Rough figures, taken from calculations and perturbed at random.

Approximate r2SCAN meta-GGA predicts the segregation energy at the deepest site for Co alloyed with I (T = 750 K) to be about -1.47 eV.
Question: For Ta alloyed with P (T = 450 K), what is the segregation energy at the deepest site in approximate r2SCAN meta-GGA? Answer: about -3.1 eV.
Modelling Ca in an hcp Co matrix (T = 450 K) with approximate r2SCAN meta-GGA, one finds that the segregation energy at the deepest site is about -1.20 eV.
Note that the approximate r2SCAN meta-GGA segregation energy at the deepest site for Pd alloyed with Mo (T = 500 K) is about -0.4 eV.
Within the approximate r2SCAN meta-GGA approximation, the segregation energy at the deepest site for Co alloyed with Nb (T = 650 K) takes the value -1.47 eV.
For the segregation energy at the deepest site of Mo alloyed with F (T = 600 K), approximate r2SCAN meta-GGA yields -3.40 eV.
Method: approximate r2SCAN meta-GGA; property: segregation energy at the deepest site; structure: Cu alloyed with vanadium (T = 450 K); value: about -0.12 eV.
Result for Pt alloyed with Ge (T = 650 K), approximate r2SCAN meta-GGA level, segregation energy at the deepest site: -1.1 eV.
The value we adopt for the approximate r2SCAN meta-GGA segregation energy at the deepest site of Ti alloyed with Pt (T = 750 K) is about -0.50 eV.
According to approximate r2SCAN meta-GGA, the segregation energy at the deepest site for Mo alloyed with Bi (T = 450 K) equals -1.75 eV.
Within the approximate r2SCAN meta-GGA approximation, the segregation energy at the deepest site for Ag alloyed with Te (T = 800 K) takes the value -0.71 eV.
Within approximate r2SCAN meta-GGA, the segregation energy at the deepest site for Cu alloyed with B (T = 500 K) comes to about -1.83 eV.
The approximate r2SCAN meta-GGA value of the segregation energy at the deepest site for Pd alloyed with C (T = 900 K) is -0.43 eV.
Q: What is the approximate r2SCAN meta-GGA segregation energy at the deepest site for W alloyed with K (T = 700 K)? A: -3.32 eV.
